Learned estimates of DFT results (not simulated directly)

We ran ML-r²SCAN on La₄COSe₆ (P6₃mc) and found that its elastic stiffness constant C11 is 91 GPa.
When Sm₂Mg₃Au₂ (C2/m) is calculated with ML-r²SCAN, the elastic stiffness constant C11 is 91 GPa.
When YPd₇Ge₂ (I4/mmm) is calculated with ML-r²SCAN, the elastic stiffness constant C11 is 200 GPa.
When LaGaWO₆ (P3̄1c) is calculated with ML-r²SCAN, the elastic stiffness constant C11 is 263 GPa.
We ran ML-r²SCAN+U on BaCr3(BiO3)4 (R32) and found that its elastic stiffness constant C11 is 214 GPa.
We ran ML-r²SCAN+rVV10 on Cs2K2AsSe3 (R-3m) and found that its elastic stiffness constant C11 is 30 GPa.
When FrIn(HPO₄)₂ (P1̄) is calculated with ML-r²SCAN, the elastic stiffness constant C11 is 94 GPa.
When Be₂Mn₂C₃ (C2/m) is calculated with ML-r²SCAN, the elastic stiffness constant C11 is 349 GPa.
When Ra₂CdPoO₆ (P1) is calculated with ML-r²SCAN, the elastic stiffness constant C11 is 155 GPa.
We ran ML-r²SCAN on MoLa9Al2 (P4/mmm) and found that its elastic stiffness constant C11 is 63 GPa.
We ran ML-r²SCAN on strontium dialuminate (Pnma) and found that its elastic stiffness constant C11 is 85 GPa.
When Cr2Ga2Mo (P4/m) is calculated with ML-r²SCAN, the elastic stiffness constant C11 is 215 GPa.
We ran ML-r²SCAN on YZnPtSn (F4̄3m) and found that its elastic stiffness constant C11 is 123 GPa.
We ran ML-r²SCAN on double perovskite Ca₂LaTaO₆ and found that its elastic stiffness constant C11 is 216 GPa.
We ran ML-r²SCAN on Zn5Al8 (I-43m) and found that its elastic stiffness constant C11 is 120 GPa.
When Ca₈USe₄S₃ (R3̄m) is calculated with ML-r²SCAN+rVV10, the elastic stiffness constant C11 is 104 GPa.
We ran ML-r²SCAN on CdS2O7 (P-1) and found that its elastic stiffness constant C11 is 43 GPa.
We ran ML-r²SCAN on LaY₃S₆ (P2₁/m) and found that its elastic stiffness constant C11 is 122 GPa.
We ran ML-r²SCAN on AlCo₂Ge₄ (C2/m) and found that its elastic stiffness constant C11 is 212 GPa.
When Sr₂MgPt₃ (P6₃/mmc) is calculated with ML-r²SCAN, the elastic stiffness constant C11 is 154 GPa.
When Sr₂Y₁₄ZnCr₇Ga₂₄ (Pmmm) is calculated with ML-r²SCAN, the elastic stiffness constant C11 is 133 GPa.
When FeCo₂Cu₂NiO₈ (C2/m) is calculated with ML-r²SCAN+U, the elastic stiffness constant C11 is 310 GPa.
We ran ML-r²SCAN on Al₇InCu₅Tc₃Rh₄ (P4/mmm) and found that its elastic stiffness constant C11 is 304 GPa.
We ran ML-r²SCAN on RbU₂O₆ (P4mm) and found that its elastic stiffness constant C11 is 229 GPa.